To the reader: each result here is what a machine-learned model estimates the named functional would give, not a calculation or measurement. Some random noise has been added.

For a system consisting of the Sn(100)/Li3PO4(110) (lithiophosphate structure) interface with Cr at a dose of 9.5e14 cm^-2 (remark: this method failed a lab check: a work of adhesion's change between two substrates), the ML-estimated r2SCAN+rVV10 film-substrate work of separation (including relaxation, with the impurity remaining on the surface where it is more stable) is 0.8 J/m2.
Note that the ML-estimated r2SCAN dopant segregation energy for the Mg_Si substitutional defect at the boundary between Si(110) and a film of CuTe (relaxed from COD 1526237) (remark: an idealized interface) is about -3.2 eV.
The ML-estimated HSE06 functional places the binding energy (positive if they attract) (between neutral defects) for antimony substituting for zinc next to a scandium interstitial defect (Sb_Zn–Sc_i) in indium gallium zinc oxide (InGaZnO4) (P2/m, ordered alloy) at -0.6 eV.
Here the trap binding energy (last interstitial only, all species neutral, positive if trapped) for Si-I containing Pt at an interstitial site attached to a vacancy with two Ga on neighbouring lattice sites is given by ML-estimated HSE06 as about 4.0 eV.
Q: What is the ML-estimated r2SCAN+rVV10 work of separation for Pt3Sn(111) on V-terminated VB2(0001) (aluminium diboride structure) with Al at a coverage of 0.19 ML trapped beneath the film (remark: this method has passed no lab check, and failed one on pairs that react)? A: 4.6 J/m2.
